Properties predicted by machine learning for real and hypothetical materials (not first-principles results).

[ML-DFT (r2SCAN)] tetragonal W4Ge3 (space group P4/mmm, #123), W and Ge on each other's sites, charge: 0: ΔE for site exchange of a nearby atom pair = 1.93 eV
[ML-DFT (r2SCAN)] Si2BAsO7 (space group P31m), Si and B on each other's sites, charge: 0: ΔE for site exchange of a nearby atom pair = 1.85 eV
[ML-DFT (r2SCAN)] cubic PtFeRh4S8 (space group F-43m, #216), Pt and Fe on each other's sites, charge: 0: ΔE for site exchange of a nearby atom pair = 0.29 eV
[ML-DFT (r2SCAN)] tetragonal V2O5 (space group I-42d, #122), V and O on each other's sites, charge: 0: ΔE for site exchange of a nearby atom pair = 5.58 eV
[ML-DFT (r2SCAN)] Ca3Ge (space group P42/n), Ge and Ca on each other's sites, charge: 0: ΔE for site exchange of a nearby atom pair = 3.25 eV
[ML-DFT (r2SCAN)] tetragonal Sr3HfO5 (space group P-4n2, #118), Sr and Hf on each other's sites, charge: 0: ΔE for site exchange of a nearby atom pair = 2.58 eV
[ML-r2SCAN+rVV10] Cu2HgSnSe3S (space group Cm), Cu and Hg on each other's sites, charge: 0: ΔE for site exchange of a nearby atom pair = 0.20 eV
[ML-DFT (r2SCAN)] tetragonal Fe5GeB2 (space group I4/mcm, #140), B and Ge on each other's sites, charge: 0: ΔE for site exchange of a nearby atom pair = 1.58 eV